Machine-learning estimates, not calculations

{"formula": "4H-SiC", "sg": "P63mc", "case": "one Sn atom in place of a host Si atom in the first coordination shell of a single Sc atom replacing Si", "xc": "ML-HSE06", "remark": "shallow levels aren't counted", "charge transition level (0/-1) below the conduction band minimum [eV]": 2.61}
{"formula": "cubic diamond (C)", "case": "S_C-Mn_i complex", "xc": "ML-HSE06", "binding energy (positive if they attract) (S_C(+2) + Mn_i(+1) → S_C–Mn_i(+3)) [eV]": -1.66}
{"formula": "wurtzite GaN", "sg": "P63mc", "case": "Br on N's site next to interstitial Mn", "xc": "ML-predicted HSE06", "remark": "shallow levels aren't counted", "transition level above valence band (+4/+3) [eV]": 0.84}
{"formula": "silicon", "case": "interstitial Fe beside a C_i interstitial", "xc": "estimated HSE06", "binding energy for all-neutral constituents [eV]": 1.5}
{"formula": "wurtzite AlN", "case": "Se_N-Na_i complex", "xc": "estimated HSE06", "binding energy with the Fermi level at mid-gap [eV]": -0.42}
{"formula": "crystalline InGaZnO4, with Ga and Zn ordered in rows", "case": "Ca_Ga-F_i pair", "xc": "ML-predicted HSE06", "binding energy in the neutral charge state [eV]": 1.14}
{"formula": "monoclinic HfO2", "case": "1NN complex of Y on the Hf sublattice with Hf occupying one O site", "xc": "ML-predicted HSE06", "remark": "shallow levels aren't counted", "energy of the 0/-1 transition above the valence band top [eV]": 4.14}
{"formula": "rhombohedral LaAlO3", "sg": "R-3c", "case": "silicon substituting for lanthanum paired with a Cu_i interstitial", "xc": "ML-estimated HSE06", "remark": "shallow levels aren't counted", "+2/0 level relative to the VBM [eV]": 4.17}
{"formula": "diamond-cubic Ge", "sg": "Fd-3m", "case": "Te at a site normally held by Ge paired with Si occupying one Ge site at nearest-neighbour distance", "xc": "surrogate HSE06", "binding energy (positive if they attract) (between neutral defects) [eV]": -0.08}
{"formula": "hexagonal La2O3", "case": "complex of interstitial C and an extra, interstitial O atom", "xc": "ML-estimated HSE06", "binding energy (positive if they attract) (C_i(+4) + O_i(-2) → C_i–O_i(+2)) [eV]": 2.04}
{"formula": "zinc-blende ZnSe", "sg": "F-43m", "case": "nearest-neighbor pair of a C atom at an interstitial site and Cl on the Se site", "xc": "ML-estimated HSE06", "remark": "shallow levels aren't counted", "+2/+1 charge-state transition energy above the VBM [eV]": 0.08}
{"formula": "SiGe, ordered as zinc blende (the real alloy is random)", "case": "Cr substituting for Ge and a vacancy on the Ge sublattice on neighbouring sites", "xc": "ML-HSE06", "charge-conserving binding energy for Cr_Ge(0) + v_Ge(-1) → Cr_Ge–v_Ge(-1) [eV]": 0.67}
{"formula": "α-Al2O3", "sg": "R-3c", "case": "Sn occupying one Al site directly beside Mg on the Al sublattice", "xc": "ML-HSE06", "binding energy of the neutral pair [eV]": 5.82}
{"formula": "TiO2", "sg": "I41/amd", "case": "substitutional Ag on the Ti sublattice diffusing with a Ti vacancy with charge -6, anatase", "xc": "ML-r2SCAN", "energy barrier for diffusion (excluding formation) [eV]": 2.14}
{"formula": "ZrO2", "sg": "P21/c", "case": "interstitial Co atoms [+3], monoclinic", "xc": "estimated r2SCAN", "long-range migration barrier [eV]": 3.45}
{"formula": "beta-Si3N4", "case": "rhenium at a silicon site next to a Se_N substitution", "xc": "ML-HSE06", "remark": "shallow levels aren't counted", "transition level above valence band (-1/-2) [eV]": 4.73}
{"formula": "bixbyite In2O3", "case": "first-neighbour pair formed by substitutional Be on the In site and one O atom in an interstitial position", "xc": "ML-estimated HSE06", "binding energy (positive if they attract) (Be_In(-1) + O_i(0) → Be_In–O_i(-1)) [eV]": 0.8}
{"formula": "zinc-blende InP", "case": "Mo in place of one In atom beside Cd in place of one In atom", "xc": "ML-estimated HSE06", "remark": "shallow levels aren't counted", "E(+1/0) − E_VBM [eV]": 0.78}
{"formula": "β-Ga2O3", "case": "complex of an indium atom occupying a gallium site and substitutional lanthanum on the gallium sublattice", "xc": "ML-predicted HSE06", "remark": "shallow levels aren't counted", "thermodynamic +1/0 level above the valence band [eV]": 0.57}
{"formula": "cubic BAs", "case": "S at an As site next to Ti substituting for B", "xc": "ML-estimated HSE06", "binding energy (positive if they attract) (Fermi level at the valence band's top) [eV]": -0.13}
{"formula": "wurtzite BeO", "case": "La in place of one Be atom paired with a Li atom occupying a Be site", "xc": "ML-predicted HSE06", "binding energy (positive if they attract) (La_Be(+1) + Li_Be(-1) → La_Be–Li_Be(0)) [eV]": 0.75}
{"formula": "bulk 2H-WSe2", "case": "aluminum replacing a tungsten atom next to a C_W substitution", "xc": "surrogate HSE06", "reaction energy gain for Al_W(-1) + C_W(0) → Al_W–C_W(-1) [eV]": 0.54}
{"formula": "zinc-blende GaAs", "case": "F occupying one As site and a single H interstitial on neighbouring sites", "xc": "ML-estimated HSE06", "complex binding energy with E_F at mid-gap [eV]": 1.8}
{"formula": "MgO", "sg": "Fm-3m", "case": "complex of a Be_Mg substitution and a missing oxygen atom", "xc": "ML-HSE06", "remark": "shallow levels aren't counted", "transition level above valence band (0/-1) [eV]": 6.17}